Estimated by a model fitted to DFT

{"compound": "θ-Al2O3", "system": "N_{i} diffusion, 1+ charge state", "method": "ML-r²SCAN", "migration barrier [eV]": 1.37}
{"compound": "alpha-quartz SiO2", "space_group": "P3221", "system": "Sr_{Si}–Cu_{i} pair", "method": "ML-HSE", "pair binding energy (Sr_{Si}′ + Cu_{i}^{•} ⇌ (Sr_{Si}–Cu_{i})^{×}, energy cost of separating the pair) [eV]": 2.72}
{"compound": "monoclinic ZrO2", "space_group": "P21/c", "system": "Be_{Zr}–Mg_{Zr} pair", "method": "surrogate HSE", "pair binding energy (neutral defects, energy cost of separating the pair) [eV]": 1.4}
{"compound": "monoclinic Ga2O3", "system": "B_{Ga}–La_{Ga} pair", "method": "ML-estimated HSE", "pair binding energy (B_{Ga}^{×} + La_{Ga}^{×} ⇌ (B_{Ga}–La_{Ga})^{×}, energy cost of separating the pair) [eV]": 0.55}